tetragonal BNTh$_{4}$ (I4$_{1}$md), neutral vacant nitrogen site, N-rich by ML-r²SCAN → formation enthalpy 3.95 eV
film of YNi$_{5}$ on diamond(110) by ML-r²SCAN → specific interfacial energy 3.62 J/m^2
Pt$_{3}$Sn(111)/ZnWO$_{4}$(010) interface by ML-r2SCAN+rVV10 with HSE06 band edges → n-type Schottky barrier height 0.99 eV
a-S$_{5}$Sb$_{22}$Si$_{4}$Te$_{69}$ by an ML model of a learned potential → density 5.70 g/cm3
RuAl(110) on InTaO4(010) (wolframite structure) by ML-r2SCAN+rVV10 (remark: this method failed a lab check) → work of separation W$_{sep}$ 1.70 J/m^2
orthorhombic BaSr$_{2}$Ga intermetallic (Cmcm) by ML-r²SCAN → Drude plasma frequency 1.53 eV
a-Sb$_{19}$Se$_{77}$Te$_{4}$ by ML-r²SCAN (remark: a learned potential made the glass) → static relative permittivity ε$_{r}$ 17.9
cubic Ta (Im$\bar{3}$m), dilute Mn solute by ML-r²SCAN → heat of solution with respect to the pure elemental solute 0.27 eV
NiO (Fm-3m), O migration by the vacancy mechanism, charge: -2, path: the easiest by ML-r2SCAN on a learned potential's paths → migration energy barrier 2.66 eV
hexagonal Be$_{6}$Mg$_{2}$Ni$_{3}$O$_{10}$Rh$_{5}$Zn$_{4}$ (P$\bar{6}$2m) by ML-r²SCAN → predicted band-gap energy 0.00 eV
tetragonal MgPd$_{2}$Ca intermetallic (P4/mmm) by ML-r2SCAN, quasi-harmonic to first order → r²SCAN orientation-averaged coefficient of linear thermal expansion at 300 K 17.9 ppm/°C
4H-SiC/amorphous Nd$_{0.8}$Ta$_{0.2}$O$_{1.7}$ interface by ML-r2SCAN with hybrid band edges (remark: a learned potential made the glass; this method failed a lab check; 4f levels left out) → conduction band discontinuity (Nd$_{0.8}$Ta$_{0.2}$O$_{1.7}$ minus 4H-SiC) 0.12 eV
orthorhombic scandium aluminum indium selenide ScAl$_{8}$In$_{7}$Se$_{24}$ (Cmc2$_{1}$) by ML-GGA-PBEsol → B$_{0}$ 28.8 GPa
monoclinic BHgSe$_{2}$ (C2/m) by ML-r2SCAN+rVV10 → B$_{0}$ 25.2 GPa
Au2Sb (P21/m) by ML-PBEsol + SOC → resistivity ρ at 300 K 28.5 μΩ-cm
(Zr,Ba)O$_{x}$-inserted amorphous SiO$_{2}$/HfO$_{2}$ (inserted cations: 75% Zr, 25% Ba) by ML-r²SCAN (remark: a learned potential made the glass; this method failed a lab check; the HfO2 is largely crystalline) → Vth change -0.530 V